a-Mg55Se28Ge17 was studied in ML-r²SCAN (remark: a learned potential made the glass), where its static dielectric constant equals 13.8. a-Sr0.68Ta0.32O0.76N0.48 was studied in ML-r²SCAN (remark: a learned potential made the glass), where its formation energy equals -2.28 eV/atom. Within ML-r²SCAN+rVV10, CsPa3O8 (space group R-3m) is found to have a shear modulus of 43.8 GPa. amorphous As29Ga16S55 was studied in ML-r²SCAN+D3 (remark: a learned potential made the glass), where its predicted gap without tail states equals 1.80 eV. A single In ↔ Zn site swap in InZnTe2 (space group R3m) (charge: 0) was studied in ML-r²SCAN+rVV10, where its energy to exchange two nearby atoms equals 0.17 eV. A single Ca ↔ Ga site swap in CaZn2Ga3 (space group Immm) (charge: 0) was studied in ML-r²SCAN, where its energy to exchange two nearby atoms equals 1.94 eV. Within ML-HSE06 with spin–orbit coupling, an InAlAs (31.25% In)/In0.25Al0.25Ga0.5Sb heterostructure, (110) orientation, at the in-plane lattice constant of GaAs0.5625Sb0.4375 (remark: this method failed a lab check) is found to have a hole barrier from the first layer into the second of -1.29 eV. amorphous Ge63Mo37 oxide was studied in ML-r²SCAN+rVV10 (remark: a learned potential made the glass), where its density equals 4.04 g/cm³. a-Se72Ge24S4 was studied in ML-r²SCAN+D3 (remark: a learned potential made the glass), where its formation energy equals -0.13 eV/atom. Within ML-r²SCAN+rVV10, the monoclinic tungsten trioxide-type WO3(−101)/CuZn(110) interface (remark: this method failed a lab check) is found to have a work of separation of 0.63 J/m². a-Al2O3–SiO2–Y2O3 (38.4 mol% Al2O3, 55.1 mol% SiO2, 6.5 mol% Y2O3) was studied in ML-r²SCAN+rVV10 (remark: a learned potential made the glass), where its Young's modulus equals 104 GPa. Within ML-r²SCAN+rVV10 with HSE06 band edges, bcc Ta(110)/monoclinic Ga2O3(100) (remark: this method failed a lab check) is found to have an electron barrier of 0.05 eV. KCu2(SeO4)2(OH)2 (space group C2/m) was studied in ML-r²SCAN and HSE06, where its static permittivity equals 7.0. Within an ML model of a dielectric-dependent hybrid with spin–orbit coupling, a β-Al1.5In0.25Ga0.25O3/β-(Al0.375Ga0.625)2O3 heterostructure, (010) orientation, at the in-plane lattice constant of β-Al0.5In0.5GaO3 (remark: this method failed a lab check) is found to have an electron barrier from the first layer into the second of -0.23 eV. the Al-terminated 211 MAX-type V2AlC(0001)/Re(0001) interface was studied in ML-r²SCAN+rVV10 (remark: this method failed a lab check), where its work of separation equals 4.51 J/m². Within ML-r²SCAN, Ni4Mo3 (space group I4/mmm) is found to have a shear modulus of 104 GPa.